These calculated values have been blurred a little, so none is exact

approximate r²SCAN gives Vac_{O}-mediated F_{O} diffusion in bixbyite Y₂O₃ [#206] (triply positive) (remark: The guest and the vacancy have formal charges of one sign, so they may repel, and be kept together only by the definition) a 3D migration energy barrier Em of 1.33 eV.

approximate HSE gives an Au substitutional adjacent to a Sn substitutional in c-Si a binding energy of the complex (positive means attraction) for Au_{Si}× + Sn_{Si}× -> (Au_{Si}–Sn_{Si})× of 0.47 eV.

approximate r²SCAN predicts that migration of the Mg interstitial in rutile SnO₂ [#136] (doubly positive) has a migration barrier Em in the [0 0 1] direction of 0.21 eV.

approximate HSE predicts that Hf on In's site next to a vacancy of O in InGaZnO4 [P2/m] (an ordered alloy) has a binding energy of the complex (positive means attraction) for Hf_{In}• + Vac_{O}•• -> (Hf_{In}–Vac_{O})••• of -0.42 eV.

approximate HSE gives substitutional Ge on the Al site adjacent to an O vacancy defect in corundum (Al₂O₃) (remark: Ge_Al–v_O can rearrange into a lower defect) a binding energy of the complex (positive means attraction) for Ge_{Al}• + Vac_{O}•• -> (Ge_{Al}–Vac_{O})••• of -1.13 eV.

approximate HSE gives substitutional C on the O site adjacent to substitutional Mg on the Hf site in orthorhombic hafnium oxide HfO₂ [#29] (remark: the host may rearrange around C_O(+6); C_O(+6) may not be converged; the host may rearrange around Mg_Hf(+1)) a binding energy of the complex (positive means attraction) for Fermi level at the host's own trapped hole's level of 0.82 eV.

approximate HSE gives substitutional La on the Hf site adjacent to substitutional P on the Si site in zircon-type HfSiO₄ a binding energy of the complex (positive means attraction) for EF = Ev + Eg/2 of 0.68 eV.

approximate HSE gives Nb on Ti's site next to Sc on Ti's site in tetragonal SrTiO3 [I4/mcm] (remark: sensitive to the host's soft mode; the perfect host can distort, which the reference lacks) a binding energy of the complex (positive means attraction) for neutral pair from neutral constituents of 2.51 eV.

approximate HSE gives substitutional O on the As site adjacent to a Ga vacancy defect in zinc-blende GaAs a trap level Et − Ev (0/−) of 0.87 eV.

approximate r²SCAN gives Vac_{Al}-mediated B_{Al} diffusion in zinc-blende AlAs [#216] (triply negative) (remark: The lowest form's or the saddle's largest moves, in the smaller cell and then in HSE06, add up to over 0.8 Å, so HSE06's value is less sure) a 3D migration energy barrier Em of 2.83 eV.

approximate HSE gives substitutional Fe on the Ga site adjacent to substitutional Si on the Ga site in monoclinic Ga₂O₃ a binding energy of the complex (positive means attraction) for Fermi level at the host's own trapped hole's level of 0.03 eV.

approximate HSE gives substitutional F on the O site adjacent to substitutional Hf on the La site in A-type La₂O₃ (remark: a level of F_O(0) may be missing; a level of Hf_La(0) may be missing) a binding energy of the complex (positive means attraction) for neutral pair from neutral constituents of 1.2 eV.

approximate HSE gives substitutional B on the C site adjacent to substitutional P on the C site in 4H-SiC a binding energy of the complex (positive means attraction) for neutral pair from neutral constituents of 3.19 eV.

approximate HSE gives B on C's site next to O on C's site in C [Fd-3m] a binding energy of the complex (positive means attraction) for B_{C}′ + O_{C}•• -> (B_{C}–O_{C})• of 3.49 eV.

approximate HSE predicts that substitutional B on the Ga site adjacent to substitutional B on the Ga site in wurtzite GaN has a binding energy of the complex (positive means attraction) for EF = Ev + Eg/2 of 0.14 eV.

approximate HSE predicts that substitutional Ge on the In site adjacent to substitutional Mo on the In site in bixbyite In₂O₃ has a trap depth Ec − Et (4+/3+) of 1.76 eV.

approximate r²SCAN predicts that Vac_{Zr}-mediated Pd_{Zr} diffusion in rock-salt ZrN [#225] has a 3D migration energy barrier Em of 2.13 eV.

approximate r²SCAN predicts that migration of the Mo interstitial in zinc-blende ZnS [#216] (net charge 0) (remark: At the highest saddle the closed shell isn't the lowest electronic state; If the spin changes on the way, to 4 unpaired electrons, the barrier in r2SCAN could be as low as 0.73 eV; If the spin changes on the way, to 4 unpaired electrons, the barrier in HSE06 could be as low as 0.77 eV; If the spin changes on the way, to 2 unpaired electrons, the barrier in r2SCAN in the smaller cell could be as low as 1.20 eV) has a 3D migration energy barrier Em of 2.07 eV.

approximate HSE predicts that substitutional Y on the Zr site adjacent to substitutional Y on the Zr site in monoclinic hafnium zirconium oxide HfZrO₄ [#7] (ordered alloy) has a binding energy of the complex (positive means attraction) for Y_{Zr}× + Y_{Zr}× -> (Y_{Zr}–Y_{Zr})× of 0.93 eV.

approximate r²SCAN gives migration of the Pd interstitial in garnet Y₃Al₅O₁₂ [#230] (doubly positive) a 3D migration energy barrier Em of 0.62 eV.

approximate HSE gives a germanium–silicon divacancy in zinc-blende SiGe (ordered alloy) (remark: v_Ge–v_Si can rearrange into a lower defect; v_Ge(-1) can rearrange into a lower defect) a binding energy of the complex (positive means attraction) for Vac_{Ge}′ + Vac_{Si}′ -> (Vac_{Ge}–Vac_{Si})′′ of 2.15 eV.

approximate r²SCAN gives migration of the Ag interstitial in rutile TiO₂ [#136] (singly positive) a migration barrier Em in the [0 0 1] direction of 0.98 eV.

approximate HSE predicts that Cd on Ga's site next to Cd on Ga's site in zinc-blende GaP [F-43m] has a binding energy of the complex (positive means attraction) for n-type limit, EF = Ec of -0.87 eV.

approximate r²SCAN predicts that Vac_{Ir}-mediated Si_{Ir} diffusion in fcc Ir [#225] has a 3D migration energy barrier Em of 1.95 eV.

approximate HSE gives substitutional Al on the B site adjacent to a B vacancy defect in h-BN [#194] (remark: v_B can rearrange into a lower defect) a binding energy of the complex (positive means attraction) for Al_{B}× + Vac_{B}′ -> (Al_{B}–Vac_{B})′ of 0.96 eV.

approximate HSE gives migration of the Sn interstitial in wurtzite ZnO [#186] (doubly positive) a migration barrier in the (0 0 1) plane of 1.66 eV.

approximate HSE gives substitutional Cl on the S site adjacent to a S vacancy defect in 2H-WS₂ [#194] a trap level Et − Ev (0/−) of 1.36 eV.

approximate HSE gives substitutional Ca on the Al site adjacent to the H interstitial in w-AlN a binding energy of the complex (positive means attraction) for Ca_{Al}× + Hᵢ• -> (Ca_{Al}–Hᵢ)• of 0.86 eV.

approximate HSE predicts that Si migration by the interstitial mechanism in LaAlO3 [R-3c] (rhombohedral, charge +4) (remark: r2SCAN's barrier changed by +0.31 eV from the smaller supercell to the larger, so it may not be converged in the cell's size) has a 3D migration energy barrier Em of 1.03 eV.

approximate r²SCAN predicts that migration of the H interstitial in bixbyite Sc₂O₃ [#206] (singly positive) has a 3D migration energy barrier Em of 0.69 eV.

approximate HSE gives substitutional Ca on the Zr site adjacent to substitutional Mg on the Zr site in monoclinic ZrO₂ [#14] (remark: the host may rearrange around Ca_Zr–Mg_Zr(-2)) a trap level Et − Ev (2−/4−) of 2.26 eV.

approximate HSE gives substitutional C on the P site adjacent to substitutional Mg on the In site in zinc-blende InP [#216] a binding energy of the complex (positive means attraction) for EF = Ev + Eg/2 of -0.58 eV.